# ML estimates for possibly hypothetical materials (not simulated directly)

We ran ML-r²SCAN+rVV10 on CdBeSe$_{2}$ in Pmc2$_{1}$, No. 26 (at 300 K) and found that its phonon thermal conductivity of the isotopically pure crystal is 8.2 W/m-K.
We ran ML-r²SCAN on CaZn$_{4}$S$_{5}$ in P3m1, No. 156 (temperature: 300) and found that its isotropic average of the lattice thermal conductivity tensor at 300 K without isotopic disorder (phonon Boltzmann equation, r2SCAN meta-GGA) is 7.7 W/m-K.
When Ca2ZnAs2 in Cmc21 is calculated with ML-r²SCAN+rVV10, the isotropic average of the lattice thermal conductivity tensor at 300 K without isotopic disorder (phonon Boltzmann equation, r2SCAN meta-GGA) is 2.59 W/m-K.
When PbMg$_{3}$S$_{4}$ in R3m, No. 160 is calculated with ML-r²SCAN+rVV10, the isotropic average of the lattice thermal conductivity tensor at 300 K without isotopic disorder (phonon Boltzmann equation, r2SCAN meta-GGA) is 5.2 W/m-K.
When Ca$_{2}$HfIn$_{2}$O$_{7}$ in P$\bar{4}$2$_{1}$m, No. 113 (at 300 K) is calculated with ML-r²SCAN, the phonon thermal conductivity of the isotopically pure crystal is 2.24 W/m-K.
When SeBr$_{2}$ in C2/c, No. 15 (at 300 K) is calculated with ML-r²SCAN+rVV10, the phonon thermal conductivity of the isotopically pure crystal is 0.71 W/m-K.
We ran ML-r²SCAN+rVV10 on DyAl$_{2}$Te$_{4}$ in I4/m, No. 87 (temperature: 300) and found that its isotropic average of the lattice thermal conductivity tensor at 300 K without isotopic disorder (phonon Boltzmann equation, r2SCAN meta-GGA) is 1.88 W/m-K.
When LaTaFeSnO$_{6}$ in Cm, No. 8 (at 300 K) is calculated with ML-r²SCAN+U, the phonon thermal conductivity of the isotopically pure crystal is 2.11 W/m-K.
We ran ML-r²SCAN on HfNb$_{2}$ON$_{4}$ in Cmc2$_{1}$, No. 36 (at 300 K) and found that its phonon thermal conductivity of the isotopically pure crystal is 12.1 W/m-K.
When ZnCr$_{2}$S$_{4}$ in Fd$\bar{3}$m, No. 227 is calculated with ML-r²SCAN+rVV10, the isotropic average of the lattice thermal conductivity tensor at 300 K without isotopic disorder (phonon Boltzmann equation, r2SCAN meta-GGA) is 24.2 W/m-K.
We ran ML-r²SCAN+rVV10 on SrAl4Se7 in Pmn21 and found that its isotropic average of the lattice thermal conductivity tensor at 300 K without isotopic disorder (phonon Boltzmann equation, r2SCAN meta-GGA) is 0.65 W/m-K.
We ran ML-r²SCAN on Ca$_{2}$BiN$_{2}$Cl in Pnma, No. 62 (at 300 K) and found that its phonon thermal conductivity of the isotopically pure crystal is 2.82 W/m-K.
We ran ML-r²SCAN on ScGaS$_{3}$ in Pnma, No. 62 (at 300 K) and found that its phonon thermal conductivity of the isotopically pure crystal is 8.0 W/m-K.
When Sc$_{9}$Fe$_{2}$RhO$_{21}$ in P2$_{1}$, No. 4 (at 300 K) is calculated with ML-r²SCAN+U, the phonon thermal conductivity of the isotopically pure crystal is 4.5 W/m-K.
We ran ML-r²SCAN on Na$_{6}$OSe$_{2}$ in P$\bar{3}$m1, No. 164 (at 300 K) and found that its phonon thermal conductivity of the isotopically pure crystal is 1.87 W/m-K.
When TeC2S3 in Cc is calculated with ML-r²SCAN+rVV10, the isotropic average of the lattice thermal conductivity tensor at 300 K without isotopic disorder (phonon Boltzmann equation, r2SCAN meta-GGA) is 1.40 W/m-K.